Rough figures, taken from calculations and perturbed at random

- SiO2 (P3221), tin migration by the interstitial mechanism, α-quartz, charge 0: approximate r2SCAN (remark: r2SCAN's barrier changed by +0.57 eV from the smaller supercell to the larger, so it may not be converged in the cell's size; The lowest form's or the saddle's largest moves, in the smaller cell and then in HSE06, add up to over 0.8 Å, so HSE06's value is less sure) activation energy for migration (along [0 0 1]) 0.66 eV
- monoclinic HfO2, Sr in place of one Hf atom beside Mg replacing a Hf atom: approximate HSE06 (remark: the host may rearrange around Mg_Hf–Sr_Hf(0); the host may rearrange around Sr_Hf(0)) pair binding energy at total charge 0 1.25 eV
- α-Al2O3, C on O's site next to Cl on O's site: approximate HSE06 (remark: C_O–Cl_O(+5) may not be converged; C_O–Cl_O(+4) may not be converged; the host may rearrange around C_O–Cl_O(+4); the host may rearrange around C_O–Cl_O(+5)) transition level above valence band (+5/+4) 0.78 eV